| Formula | Symmetry | Functional | Result |
|---|---|---|---|
| Ga3PtNa3S8 | R-3m, No. 166 | ML-r²SCAN | mh* 1.20 m₀ |
| Sn3FeSe | Pm-3m, No. 221 | ML-r²SCAN+rVV10 | shear elastic modulus 41.4 GPa |